Estimated by a model fitted to DFT

| compound | symmetry | system | theory | remark | result |
|---|---|---|---|---|---|
| cuprite Cu2O | - | mobile interstitial P [+5] | ML-predicted r2SCAN | - | kinetic barrier to long-range diffusion 1.47 eV |
| WSe2 | P63/mmc | mobile interstitial Pd [+1], bulk 2H | estimated r2SCAN | - | hopping barrier for long-range diffusion 0.79 eV |
| InGaZnO4 | P2/m | Y_Zn substitutional defect directly beside B on the In sublattice, an ordered alloy | ML-HSE06 | - | binding energy (attraction positive) for B_In(0) + Y_Zn(+1) → B_In–Y_Zn(+1) 0.41 eV |
| wurtzite AlN | - | complex of an extra, interstitial Li atom and an extra, interstitial N atom | surrogate HSE06 | shallow levels aren't counted | transition level for +2/+1 relative to the VBM 1.23 eV |
| Al2O3 | - | Zn atom at an interstitial site carrying total charge 0, corundum | ML-predicted r2SCAN | - | diffusion barrier 1.42 eV |
| ZnTe | F-43m | Co(i), q = +3, zinc-blende | surrogate HSE06 | - | long-range migration barrier 0.87 eV |
| 3C-SiC | - | B on the Si site paired with Cu replacing a Si atom | ML-HSE06 | shallow levels aren't counted | -1/-2 level relative to the VBM 1.1 eV |
| rock-salt MgO | - | nearest-neighbor pair of an extra, interstitial hydrogen atom and a F_i interstitial | surrogate HSE06 | - | binding energy of the neutral pair 5.65 eV |
| polar orthorhombic HfO2 | - | Si substituting for Hf and the Fe-on-Hf substitution on neighbouring sites | ML-estimated HSE06 | - | binding energy of the neutral pair 0.38 eV |
| zinc-blende GaAs | F-43m | C on the As site next to Ti at a Ga site | surrogate HSE06 | - | binding energy with pair and constituents neutral 1.05 eV |
| diamond-cubic Ge | Fd-3m | single Cl atom replacing Ge adjacent to a single Mn interstitial | ML-HSE06 | - | complex binding energy for total charge 0 1.8 eV |
| diamond | - | Fe on C's site next to interstitial C | estimated HSE06 | - | binding energy of the 0 complex 3.78 eV |
| wurtzite ZnO | P63mc | nearest-neighbor pair of Mo replacing a Zn atom and Cu on the Zn site | ML-estimated HSE06 | shallow levels aren't counted | (+1/0) level measured from the valence band maximum 2.35 eV |
| HfSiO4 | I41/amd | La_Hf substitutional defect with one Se atom in place of a host O atom as its nearest neighbour | estimated HSE06 | - | binding energy (positive if they attract) (La_Hf(-1) + Se_O(+1) → La_Hf–Se_O(0)) 0.71 eV |
| zinc-blende SiGe | - | C atom occupying a Si site paired with Cr on the Si site, an ordered alloy | ML-estimated HSE06 | - | binding energy, neutral complex from neutral partners 0.15 eV |
| 2H-MoS2 | - | niobium atom occupying a molybdenum site paired with a Sr_Mo substitution | ML-estimated HSE06 | - | fixed-charge binding energy (q = -1) 0.23 eV |